Surrogate-model predictions

ML-HSE06 predicts that Fe on Al's site next to O on N's site in wurtzite AlN has a binding energy associated with Fe_Al(0) + O_N(+1) → Fe_Al–O_N(+1) of 0.14 eV.
ML-estimated HSE06 gives I on the O sublattice with As at a site normally held by Zn as its nearest neighbour in wurtzite ZnO a binding energy in the neutral charge state of -0.16 eV.
ML-predicted HSE06 predicts that migration of interstitial Y in InGaAs2 [P-4m2] (ordered zinc-blende, charge +3) has a hopping barrier for long-range diffusion of 1.43 eV.
ML-HSE06 gives a complex of Cl at a Te site and an extra, interstitial O atom in zinc-blende CdTe a binding energy with the Fermi level at mid-gap of 0.42 eV.
ML-HSE06 predicts that Mg on Si's site next to interstitial K in hafnon, HfSiO4 (remark: shallow levels aren't counted) has a (+2/+1) level measured from the valence band maximum of 0.29 eV.
ML-estimated HSE06 predicts that a Mg_Hf substitution paired with a S_O substitution in HfO2 [Pca21] (remark: shallow levels aren't counted) has a transition level above valence band (0/-2) of 2.6 eV.
surrogate HSE06 gives Sb substituting for Hf paired with W in place of one Hf atom in HfZrO4 [Pc] (an ordered alloy) (remark: shallow levels aren't counted) a E(+1/-1) − E_VBM of 3.93 eV.
ML-estimated HSE06 predicts that one Ca atom in place of a host Ge atom adjacent to Si occupying one O site in quartz-type GeO2 (remark: shallow levels aren't counted) has a E_C − ε(+4/+2) of 3.73 eV.
estimated HSE06 predicts that a Be_i interstitial beside Zr substituting for Ga in β-Ga2O3 (remark: shallow levels aren't counted) has a thermodynamic +3/+1 level above the valence band of 3.6 eV.
estimated HSE06 predicts that a nearest-neighbor pair of manganese substituting for boron and beryllium on the boron site in hexagonal BN (remark: shallow levels aren't counted) has a -1/-2 level, VBM-referenced of 4.28 eV.
estimated HSE06 predicts that the Zn_Ge-O_i pair in germanium has a binding energy of the complex formed via Zn_Ge(-2) + O_i(0) → Zn_Ge–O_i(-2) of 0.03 eV.
ML-predicted HSE06 predicts that the Bi_Si-Na_i complex in diamond cubic Si has a complex binding energy, Bi_Si(+1) + Na_i(+1) → Bi_Si–Na_i(+2) of -0.34 eV.
surrogate HSE06 predicts that a single W atom replacing Zr immediately neighbouring the Al_Zr substitutional defect in monoclinic ZrO2 has a binding energy (positive if they attract) (Al_Zr(-1) + W_Zr(+2) → Al_Zr–W_Zr(+1)) of 0.74 eV.
ML-predicted HSE06 gives the nearest-neighbour configuration of Se at a site normally held by O and Be occupying one Si site in alpha-quartz SiO2 an energy gain upon Be_Si(-2) + Se_O(0) → Be_Si–Se_O(-2) of 0.69 eV.
estimated r2SCAN gives Cd(C) diffusing via V(C) with charge 0 in SiC (3C) a long-range migration barrier of 5.58 eV.
surrogate HSE06 gives S substituting for O next to N at a site normally held by O in rutile SnO2 [P42/mnm] (remark: shallow levels aren't counted) a transition level above valence band (0/-1) of 2.49 eV.
ML-estimated HSE06 predicts that the Ga_Al substitutional defect immediately neighbouring Mn on the Al sublattice in θ-Al2O3 has a binding energy for Ga_Al(0) + Mn_Al(+2) → Ga_Al–Mn_Al(+2) of -0.05 eV.
ML-HSE06 predicts that I on Se's site next to O on Se's site in bulk 2H-WSe2 has a neutral binding energy of 0.12 eV.
estimated HSE06 predicts that the La vacancy paired with B at a site normally held by La at nearest-neighbour distance in rhombohedral LaAlO3 [R-3c] (remark: shallow levels aren't counted) has a (0/-1) level measured from the valence band maximum of 0.72 eV.
surrogate HSE06 predicts that Y on Ca's site next to interstitial Li in fluorite CaF2 has a binding energy (positive if they attract) (between neutral defects) of 1.45 eV.
ML-estimated HSE06 gives the Sn_Si-H_i complex in zinc-blende SiGe [F-43m] (an ordered alloy) (remark: shallow levels aren't counted) a E(+1/-1) − E_VBM of 0.48 eV.
surrogate HSE06 predicts that one Si atom in place of a host O atom with a single Be atom replacing In as its nearest neighbour in bixbyite In2O3 has a binding energy (positive if they attract) (Be_In(-1) + Si_O(+6) → Be_In–Si_O(+5)) of 4.43 eV.
ML-predicted HSE06 predicts that a vacancy of N next to interstitial Mn in β-Si3N4 (remark: shallow levels aren't counted) has an energy of the +2/+1 transition above the valence band top of 1.19 eV.
estimated HSE06 gives the Al_Sc-C_Sc pair in cubic Sc2O3 a complex binding energy, Al_Sc(0) + C_Sc(-5) → Al_Sc–C_Sc(-5) of 0.58 eV.
surrogate HSE06 gives Si occupying one Ga site with substitutional Zr on the Ga site as its nearest neighbour in hexagonal GaN a neutral-state association energy of -0.38 eV.
estimated HSE06 predicts that B at an Al site paired with an extra, interstitial Cu atom in zinc-blende AlAs (remark: shallow levels aren't counted) has a ε(+1/-1) above the valence band maximum of 1.81 eV.
ML-estimated HSE06 predicts that the S-on-C substitution adjacent to a single Ni interstitial in diamond (C) has an energy gain upon S_C(-1) + Ni_i(-1) → S_C–Ni_i(-2) of 2.51 eV.
ML-HSE06 predicts that N on P moving with a neighbouring V_P in charge state -3 in zinc-blende GaP has a diffusion barrier of 2.67 eV.
ML-HSE06 predicts that a nearest-neighbor pair of a nitrogen interstitial and substitutional antimony on the yttrium sublattice in cubic Y2O3 [Ia-3] (remark: shallow levels aren't counted) has a transition level above valence band (+5/+4) of 0.19 eV.
ML-predicted HSE06 gives C on S's site next to Mn on Mo's site in 2H-MoS2 (remark: shallow levels aren't counted) a location of ε(0/-1) above the valence band edge of 0.69 eV.
estimated HSE06 gives the N_O-V_Si pair in sinoite (Si2N2O) an energy gain upon N_O(-1) + v_Si(-1) → N_O–v_Si(-2) of 1.31 eV.
ML-HSE06 gives a vacancy of Ga next to interstitial Fe in crystalline InGaZnO4, with Ga and Zn ordered in rows (remark: shallow levels aren't counted) a depth of the +3/+1 level below the CBM of 2.54 eV.